Surrogate-model predictions

[estimated HSE06] alpha-alumina, Na–H defect pair (Na(Al)–H(i)) (remark: shallow levels aren't counted): trap level E_t − E_v (-/3-) = 6.52 eV
[ML-HSE06] β-Ga2O3 (C2/m), As on O's site next to Mo on Ga's site (remark: shallow levels aren't counted): trap level E_t − E_v (0/-) = 3.72 eV
[ML-HSE06] 4H-silicon carbide, P–Li defect pair (P(C)–Li(i)) (remark: shallow levels aren't counted): trap level E_t − E_v (2+/0) = 2.51 eV
[surrogate HSE06] AlN (aluminum nitride), Mg–Sn defect pair (Mg(Al)–Sn(Al)) (remark: shallow levels aren't counted): trap level E_t − E_v (+/0) = 0.23 eV
[ML-predicted HSE06] monoclinic ZrO2 (P21/c), Nb on Zr's site next to interstitial Cl (remark: shallow levels aren't counted): trap level E_t − E_v (+/0) = 3.25 eV
[ML-estimated HSE06] wurtzite BeO (P63mc), Ge on Be's site next to Li on Be's site (remark: shallow levels aren't counted): trap level E_t − E_v (+/-) = 5.69 eV
[surrogate HSE06] HfO2 (Pca21), Be on Hf's site next to Ti on Hf's site (remark: shallow levels aren't counted): trap level E_t − E_v (0/2-) = 1.46 eV
[ML-estimated HSE06] anatase titanium dioxide (I4_1/amd), Mg–Si defect pair (Mg(Ti)–Si(Ti)) (remark: shallow levels aren't counted): trap level E_t − E_v (+/0) = 0.83 eV